Estimated by a model fitted to DFT

- film of η′-Cu6Sn5 (001) on orthorhombic niobium monoboride (111): ML-r2SCAN+rVV10 separation work 3.06 J/m²